Estimates, from a fitted model

compound | ML-estimated Debye temperature [K]
LaMnPt | 178
Pd₃Bi₄La₃ | 187
ErAlCo2 (Fm-3m) | 371
Sm₀.₉₅Lu₀.₀₅Cr₀.₉₀₆Ge₃ | 288
Nb₃O₆N | 488
Eu0.82K0.18Mn2As2 | 241
V3Re7 | 343
Ru₆Nb₇ (R3̄m) | 361
Ca₀.₃Cd₀.₇O | 389
Ti₂Co₂Sb₂OF₂ | 300
Rh₂Mo₃Si₃ | 469
ErMo6S8 (R-3) | 333
PtHgCa₃O₆ | 347
PtMg₂Ce | 209
Os₂KN₂ | 277
GaFe₆TmGe₅ | 411
Mg₂Nb₃Si₆Ir₆Pd₄ | 303
Au₃EuGe₃ (Pmmn) | 188
ScGa4Si2Ir | 348
Mn₃Si₂Se₆ (P3̄1c) | 198
NaNiSr₃O₆ | 417
NiNdGe | 260
IrGdSb (P6₃mc) | 223
Cu₁₃La | 319
SrGd2NiO5 | 366
TaBa₂ | 108
ZnSc₂BaO₅ | 472
Nb0.67Hf0.33 (Im-3m) | 189
MgZrSi2Ni2 | 449
Al0.2Mn5.8NiSn6 | 313
EuOs4Rh2 | 278
Nb₃Ga₀.₅Sn₀.₅ | 274